Estimates for ideal, clean interfaces

| compound | theory | remark | work of separation [J/m^2] |
|---|---|---|---|
| P4/nmm Ba2OTe(001) on I41/a CaZnF4(001) | ML-r2SCAN+rVV10 | - | 0.7 |
| Pm-3m YPt3(111) on Pm-3m TiTc(111) | ML-r2SCAN+rVV10 | - | 3.8 |
| Fm-3m CaF2(111) on F-43m ZnSe(111)B | ML-r2SCAN+rVV10 | - | 0.6 |
| Ca(111)–SiC(110) (zinc blende type) interface | ML-r2SCAN+rVV10 | this method failed its lab check | 2.4 |